| Compound | Space group | Theory | r2SCAN band gap without spin-orbit coupling [eV] |
|---|---|---|---|
| ZnN₄H₈Cl₂ | C2/m | ML-r²SCAN | 4.92 |
| CaMg(OH)₄ | I4₁/acd | ML-r²SCAN | 4.79 |
| K₃Sr₂SbO₆ | C2/m | ML-r²SCAN | 3.11 |
| Cu₂HgSiSe₂S₂ | Fmm2 | ML-r²SCAN | 0.52 |
| Ag₂Zn₂SiO₅ | Cmcm | ML-r²SCAN | 0.87 |
| Sr₂(OH)₂BrCl | P3m1 | ML-r²SCAN | 5.04 |
| BaTa₂Se₆ | P3̄1m | ML-r²SCAN | 1.19 |
| tin(IV) bromide | I4/mmm | ML-r²SCAN | 2.11 |
| Sr₆Sb₃P | P2₁/c | ML-r²SCAN | 1.23 |
| La₂Zn₉Sn₃Te₆I₈Cl₁₈ | P1̄ | ML-r²SCAN | 1.63 |
| NaLi₂YAs₂ | P3̄m1 | ML-r²SCAN | 0.65 |
| CdPb₂TeO₆ | P2₁/c | ML-r²SCAN | 3.03 |
| ZnGa₂TeS₃ | P1 | ML-r²SCAN | 2.21 |
| LiIr(SO₄)₂ | C2/m | ML-r²SCAN | 2.22 |
| Gd(SO₄)(OH) | P2₁/c | ML-r²SCAN | 4.92 |
| NaZnZr₂F₁₁ | C2/m | ML-r²SCAN | 6.43 |
| CdMgO2 | Cmc21 | ML-r²SCAN | 1.66 |
| BiPSe₃ | C2/m | ML-r²SCAN | 0.61 |
| Se₂₀H₂₂N₂O₁₀S₂Ba | C2/m | ML-r²SCAN | 1.55 |
| KSc₆ZnTe₃I₁₄ | P1̄ | ML-r²SCAN | 0.55 |
| Ca₃Sc₂O₅Te | P4/mmm | ML-r²SCAN | 2.58 |
| C18H16O4Se2 | P-1 | ML-r²SCAN | 2.73 |
| Sn₄SiS₆ | Cc | ML-r²SCAN | 1.52 |
| SrLa₂HfN₄ | Cmcm | ML-r²SCAN | 1.27 |